Predictions of a model fitted to DFT for known or invented materials.

[ML-DFT-HSE06] Cu2MnS2SnTe2 in C2, monoclinic (remark: without LO-TO splitting): highest-frequency Γ mode without LO–TO splitting = 312 cm⁻¹
[ML-DFT-r2SCAN] Cd2O7V2 in C2/m, monoclinic (remark: without LO-TO splitting): highest-frequency Γ mode without LO–TO splitting = 947 cm⁻¹
[ML-DFT-r2SCAN] Ba2O6SbSc in P2_1/c, monoclinic (remark: without LO-TO splitting): highest-frequency Γ mode without LO–TO splitting = 768 cm⁻¹
[ML-DFT-r2SCAN] Mg3Zn2HgS6 in Cm (remark: without LO-TO splitting): highest-frequency Γ mode without LO–TO splitting = 365 cm⁻¹
[ML-DFT-r2SCAN] NaTa3O8 in P21/c (remark: without LO-TO splitting): highest-frequency Γ mode without LO–TO splitting = 951 cm⁻¹
[ML-DFT-r2SCAN] Nb3Pd in Pm-3n, cubic (remark: without LO-TO splitting): highest-frequency Γ mode without LO–TO splitting = 251 cm⁻¹
[ML-r2SCAN+rVV10] I7Nb3Se in P3m1, trigonal (remark: without LO-TO splitting): highest-frequency Γ mode without LO–TO splitting = 307 cm⁻¹
[ML-DFT-r2SCAN] CaO3Ru in P6_3/mmc, hexagonal (remark: without LO-TO splitting): highest-frequency Γ mode without LO–TO splitting = 707 cm⁻¹
[ML-r2SCAN+rVV10] AsMg2RuSr in P3m1, trigonal (remark: without LO-TO splitting): highest-frequency Γ mode without LO–TO splitting = 287 cm⁻¹
[ML-DFT-r2SCAN] Cu2MnSnS4 in P-42m (remark: without LO-TO splitting): highest-frequency Γ mode without LO–TO splitting = 336 cm⁻¹
[ML-DFT-r2SCAN] CuO8P2V in P2_1/m, monoclinic (remark: without LO-TO splitting): highest-frequency Γ mode without LO–TO splitting = 1210 cm⁻¹
[ML-r2SCAN+rVV10] As2Ca2Ra in P-3m1, trigonal (remark: without LO-TO splitting): highest-frequency Γ mode without LO–TO splitting = 207 cm⁻¹